Machine-learning estimates, not calculations

According to ML-predicted r2SCAN+rVV10, tetragonal CuAu(110) covered by cubic TiN(100) has an interfacial work of separation of 1.65 J/m^2.
According to ML-predicted r2SCAN+rVV10, Pm-3m NbO(100) on Fd-3m ZnCr2O4(100) (remark: this method failed a lab check: work of separation) has an interfacial work of separation of 3.42 J/m^2.
According to ML-predicted r2SCAN+rVV10, I4/mcm Hf2Ge(112) on P-3m1 SrMg2N2(0001) (remark: this method failed a lab check: work of separation) has an interfacial work of separation of 2.12 J/m^2.
According to ML-predicted r2SCAN+rVV10, rhombohedral AlF3(0001) covered by C15 YPt2(111) (remark: this method failed a lab check: work of separation) has an interfacial work of separation of 2.22 J/m^2.
At the ML-predicted r2SCAN+rVV10 level, α-Mg3Sb2(0001) covered by fcc Cu(100) (remark: this method failed a lab check: work of separation) shows an interfacial work of separation of 1.61 J/m^2.
According to ML-predicted r2SCAN+rVV10, brownmillerite-type Ca2Al2O5(010) covered by B2 HoMg(110) (remark: this method failed a lab check: work of separation) has an interfacial work of separation of 2.19 J/m^2.
At the ML-predicted r2SCAN+rVV10 level, Fd-3m LuRh2(111) on Fd-3m TiW(111) [bcc (111)] shows an interfacial work of separation of 5.46 J/m^2.
According to ML-predicted r2SCAN+rVV10, B2 VTc(110) covered by bcc Nb(100) has an interfacial work of separation of 4.54 J/m^2.
According to ML-predicted r2SCAN+rVV10, orthorhombic AlTaO4(010) covered by trigonal Li2ZrF6(10-10) has an interfacial work of separation of 1.35 J/m^2.
According to ML-predicted r2SCAN+rVV10, Fm-3m AgBr(110) on I-42m Cu2ZnGeSe4(101) has an interfacial work of separation of 0.64 J/m^2.
According to ML-predicted r2SCAN+rVV10, cubic Li2Te(111) covered by trigonal SrMg2As2(0001) has an interfacial work of separation of 1.03 J/m^2.
At the ML-predicted r2SCAN+rVV10 level, cubic YH2(111) covered by δ-NbN(100) shows an interfacial work of separation of 1.94 J/m^2.